## BaCuSb2SeSO2 (No. 8)
ML-r2SCAN results
hole mass: 1.14 m_e

## BaSiAs2 (I-42d), Ba migration by the vacancy mechanism, charge: 2, path: the easiest
ML-HSE06 on a learned potential's paths results
migration barrier: 0.93 eV

## interface of Si0.5Ge0.5 with In0.25Al0.75As0.375P0.625 on GaAs(001)
ML-HSE06 with spin–orbit coupling results
remark: this method failed a lab check
electron barrier from the first layer into the second: 0.18 eV

## film of silver(111) on Al-terminated aluminium diboride-type aluminum diboride (10−14)
ML-r2SCAN+rVV10 results
remark: this method failed a lab check
work of separation: 1.97 J/m²